1. Al6 Ba3 Cu14 La1 in #42: ML-r²SCAN plasma frequency 3.23 eV
2. amorphous Zr59Al35Cu6 oxide: ML-r²SCAN (remark: a learned potential made the glass) static dielectric constant 18.2
3. Mg3 Se4 in #12: ML-r²SCAN bulk modulus 53 GPa
4. C4 Nb1 Sc3 in #123: ML-r²SCAN predicted band gap 0.00 eV
5. Br1 Cl4 K1 Sr1 in #62: ML-HSEsol predicted band gap 3.76 eV
6. Ba3 O7 Pb2 in #139: ML-r²SCAN predicted band gap 0.89 eV
7. ZrSi2 in contact with CdZnTe2 (110): ML-r²SCAN interface energy 0.53 J/m²
8. Y8Be in I4/mmm, (411) surface: ML-r²SCAN work function 3.10 eV
9. LaZn5 in contact with 3C-SiC (001): ML-r2SCAN with HSE06 band edges (remark: this method failed a lab check) electron barrier 0.46 eV
10. Ag1 Co1 Si2 Sn2 Sr2 in #224, neutral Sr vacancy, μ_Sr at the Sr-rich limit: ML-r²SCAN formation energy 2.56 eV
11. Nd(ClH2SO3)3·2H2O in #2: ML-r2SCAN+D4 bulk modulus 20.4 GPa
12. Rb2P3 (111) (Fmmm)/Ba3MgNb2O9 (01-11) (P-3m1) junction, fit 3: ML-r2SCAN+rVV10 with HSE06 band edges valence offset (film less substrate) 3.32 eV
13. Ca1 Nb2 O6 in #55: ML-r²SCAN electron effective mass 1.25 m_e
14. GaAs0.5P0.5/Zn0.75Mg0.25S0.125Te0.875 on ZnTe(001): ML-HSE06 + SOC (remark: this method failed a lab check) hole barrier from the first layer into the second 0.48 eV
15. Gd3 I3 K1 N1 O2 in #69: ML-r2SCAN+rVV10 hole mass 1.68 m_e
16. film of Ru on SiO2: ML-r²SCAN (remark: a learned potential made the glass) unrelaxed work of separation 0.88 J/m²